compound & symmetry & case & method & remark & result \\
\hline
Th(SiN$_{2}$)$_{2}$ & P4/nmm & - & ML-r2SCAN & - & electronic permittivity by r2SCAN 5.72 \\
ZnC & Pnma & (210) facet & ML-r2SCAN & - & work function 4.08 eV \\
stack of two ZrO$_{2}$ monolayers & - & - & ML-r2SCAN+rVV10 & this method failed a lab check & work of separation 0.399 J/m² \\
CrCo$_{3}$B$_{2}$ & Fmm2 & (110) facet & ML-r2SCAN & - & adsorption energy of HCOO by r2SCAN -2.48 eV \\
amorphous As31Sb18Si9Te42 & - & - & ML-r2SCAN+D3 & a learned potential made the glass & formation energy 0.06 eV/atom \\
CaAg$_{2}$Al$_{3}$ & P6/mmm & neutral calcium vacancy, Ca-rich growth conditions & ML-r2SCAN & - & defect formation energy 2.90 eV \\
Al$_{2}$O$_{3}$ with a crystalline Be$_{3}$HfC$_{4}$ metal gate, interfacial oxygen 7 nm⁻² & - & - & ML-r2SCAN & a learned potential made the glass & unrelaxed work of separation 2.12 J/m² \\
CoP$_{2}$ & P2$_{1}$/c & oxygen on the phosphorus site & ML-HSE06 & further charges may be stable & transition level above valence band (+1/0) 0.38 eV \\
Ca$_{5}$GaSb$_{2}$ & I4/mcm & (100) facet & ML-r2SCAN & - & work function 3.21 eV \\
RbInAsTe & Cmcm & (130) facet, from the bulk band edges & ML-HSE06 & - & ionization potential 4.37 eV \\
a-SiO$_{2}$/a-HfO$_{2}$ heterostructure with a ternary oxide interlayer of 50 cation% Ba and 50 cation% Eu & - & - & ML-r2SCAN & a learned potential made the glass; this method failed a lab check; the HfO2 is largely crystalline & threshold shift -0.968 V \\
Cd$_{2}$AlF$_{8}$·6H$_{2}$O & C2/c & - & ML-r2SCAN+rVV10 & - & hole mass 14.5 m_e \\
ordered Ga$_{0.5}$Al$_{0.5}$Sb & R3m & antimony interstitial & ML-r2SCAN with HSE06 band edges & further charges may be stable & transition level above valence band (+1/0) 0.42 eV \\
Ba$_{3}$Sn$_{2}$Pt$_{3}$ & P6$_{3}$/mmc & - & ML-r2SCAN & - & resistivity at 300 K 83 μΩ cm \\
Hg3O4F2 & P21/c & - & ML-HSE06 & - & electronic permittivity 4.13 \\
Ag$_{2}$MgSiSe$_{3}$S & Cm & hydrogen in an interstitial position, under the most favorable growth conditions for the defect & ML-r2SCAN with HSE06 band edges & further charges may be stable & formation energy with Fermi level in mid gap 1.63 eV \\